Calculated results with some random noise added

At the approximate HSE06 level, substitutional oxygen on the carbon sublattice in 4H-SiC shows a ε(+1/0) above the valence band maximum of 2.59 eV.
According to approximate HSE06, the B_N-Mg_B complex in h-BN in P63/mmc (remark: B_N–Mg_B(-3) has rearranged away from the named sites; B_N–Mg_B(-3) may not be converged) has a thermodynamic -1/-3 level above the valence band of 4.51 eV.
At the approximate HSE06 level, Al on the C sublattice next to B at a site normally held by C in diamond shows a ε(+1/0) above the valence band maximum of 0.14 eV.
According to approximate HSE06, the C_Al-C_O complex in alpha-Al2O3 in R-3c (remark: the host may rearrange around C_Al–C_O(+7); C_Al–C_O(+7) may not be converged; C_Al–C_O(+5) may not be converged; the host may rearrange around C_Al–C_O(+5); a level of C_Al–C_O may be missing) has a +7/+5 level, VBM-referenced of -0.2 eV.
According to approximate HSE06, a complex of carbon at an oxygen site and a hydrogen interstitial in HfZrO4 in Pc (an ordered alloy) has a thermodynamic +3/+1 level above the valence band of 2.45 eV.
At the approximate HSE06 level, Zr at a site normally held by Si in the first coordination shell of N occupying one O site in low quartz (SiO2) shows a +1/0 charge-state transition energy above the VBM of 1.6 eV.
According to approximate HSE06, the Ga vacancy beside Mg at a Ga site in alpha-GaN (remark: the host may rearrange around Mg_Ga–v_Ga(+1); the host may rearrange around Mg_Ga–v_Ga(0); Mg_Ga–v_Ga can rearrange into a lower defect) has a transition level above valence band (+1/0) of 1.4 eV.
According to approximate HSE06, Sc at a site normally held by Hf in the first coordination shell of one Li atom in an interstitial position in monoclinic HfO2 (remark: some electrons of Sc_Hf–Li_i(-1) may be the host's own; at or just beyond a band edge in HSE06) has a -1/-2 level, VBM-referenced of 4.92 eV.